1. C38H38O2 (space group #2): ML-HSE06 predicted bandgap energy 3.20 eV
2. CaNaSF (space group #49): ML-GW (G₀W₀@r2SCAN) predicted bandgap energy 5.55 eV
3. Cu2SnSSe2 (space group #36): ML-HSE06 predicted bandgap energy 0.52 eV
4. ZnWO4 (space group #12): ML-HSE06 predicted bandgap energy 5.20 eV
5. Y8Al4Mo7N26 (space group P-1): ML-HSE06 predicted bandgap energy 2.66 eV
6. Ag2Y2WS6 (space group #12): ML-HSE06 predicted bandgap energy 1.05 eV
7. BaCu2HfS4 (space group #23): ML-HSE06 predicted bandgap energy 2.16 eV
8. Rb4AlCr3O8 (space group #10): ML-HSE06 predicted bandgap energy 4.03 eV